- AgDyTe2 (P2/c): ML-r2SCAN shifted to the HSE06 gap onset of direct absorption at 1 per μm 1.8 eV
- B3FO9Zn5 (Cm): ML-r2SCAN shifted to the HSE06 gap onset of direct absorption at 1 per μm 5.5 eV
- CsRbSiTe3 (P2/m): ML-r2SCAN+rVV10 shifted to the HSE06 gap onset of direct absorption at 1 per μm 2.2 eV
- B6BaO18Sr6Zr (Cmc2_1): ML-r2SCAN shifted to the HSE06 gap onset of direct absorption at 1 per μm 6.2 eV
- La2O6Se (P1): ML-r2SCAN shifted to the HSE06 gap onset of direct absorption at 1 per μm 5.5 eV
- B2Cs2O7U (C2/c): ML-r2SCAN shifted to the HSE06 gap onset of direct absorption at 1 per μm 4.5 eV
- Ca4Ge2N8SiZr (P-1): ML-r2SCAN shifted to the HSE06 gap onset of direct absorption at 1 per μm 4.0 eV
- PBr4F (I-4): ML-r2SCAN+rVV10 shifted to the HSE06 gap onset of direct absorption at 1 per μm 3.4 eV
- BaF4OTi (Pbcm): ML-r2SCAN shifted to the HSE06 gap onset of direct absorption at 1 per μm 5.2 eV
- Sc(IO3)3 (R-3): ML-r2SCAN+rVV10 shifted to the HSE06 gap onset of direct absorption at 1 per μm 5.2 eV
- Ag2BiO3 (Pnn2): ML-r2SCAN shifted to the HSE06 gap onset of direct absorption at 1 per μm 1.8 eV
- Al2O5Si (Cmcm): ML-r2SCAN shifted to the HSE06 gap onset of direct absorption at 1 per μm 7.9 eV
- K2TlUCl6 (C2/m): ML-r2SCAN+U+rVV10 shifted to the HSE06 gap onset of direct absorption at 1 per μm 2.9 eV
- Al3Cu5Ge2O10 (P2_12_12_1): ML-r2SCAN+U shifted to the HSE06 gap onset of direct absorption at 1 per μm 2.8 eV
- Bi2K3PuS6 (C2/m): ML-r2SCAN+rVV10 shifted to the HSE06 gap onset of direct absorption at 1 per μm 3.5 eV
- C2CaFeO6 (P-1): ML-r2SCAN+U shifted to the HSE06 gap onset of direct absorption at 1 per μm 4.9 eV
- S4Sc2Sn (Pnma): ML-r2SCAN+rVV10 shifted to the HSE06 gap onset of direct absorption at 1 per μm 2.4 eV
- O6S2SrZn (P2_1/c): ML-r2SCAN shifted to the HSE06 gap onset of direct absorption at 1 per μm 6.1 eV
- Ce3N8NpSr3 (R-3m): ML-r2SCAN shifted to the HSE06 gap onset of direct absorption at 1 per μm 2.5 eV
- Ag2CaMgSb2 (P-4m2): ML-r2SCAN+rVV10 shifted to the HSE06 gap onset of direct absorption at 1 per μm 0.8 eV
- BaCsCuH4 (P2_1/m): ML-r2SCAN shifted to the HSE06 gap onset of direct absorption at 1 per μm 3.3 eV
- Mn2O5W (C2/c): ML-r2SCAN+U shifted to the HSE06 gap onset of direct absorption at 1 per μm 2.7 eV
- Mg6NiO8Ti (P4/mmm): ML-r2SCAN+U shifted to the HSE06 gap onset of direct absorption at 1 per μm 2.1 eV
- FeNpSe3 (Cmcm): ML-r2SCAN shifted to the HSE06 gap onset of direct absorption at 1 per μm 1.2 eV
- MoNaO6ScSr (Pc): ML-r2SCAN shifted to the HSE06 gap onset of direct absorption at 1 per μm 3.7 eV
- C21H19N3O4 (P1): ML-r2SCAN shifted to the HSE06 gap onset of direct absorption at 1 per μm 3.5 eV
- Nb2O4Sr (Pbcm): ML-r2SCAN shifted to the HSE06 gap onset of direct absorption at 1 per μm 2.3 eV
- O7SrTe2 (Cmce): ML-r2SCAN+rVV10 shifted to the HSE06 gap onset of direct absorption at 1 per μm 3.7 eV
- C6H12CuN4SeS2 (Cc): ML-r2SCAN+rVV10 shifted to the HSE06 gap onset of direct absorption at 1 per μm 3.1 eV
- CeNa2PuS4 (P2/m): ML-r2SCAN shifted to the HSE06 gap onset of direct absorption at 1 per μm 2.4 eV
- Bi6GeO10 (R-3c): ML-r2SCAN+rVV10 shifted to the HSE06 gap onset of direct absorption at 1 per μm 3.0 eV
- CaHf4MgO12Sr2 (C2/c): ML-r2SCAN shifted to the HSE06 gap onset of direct absorption at 1 per μm 6.0 eV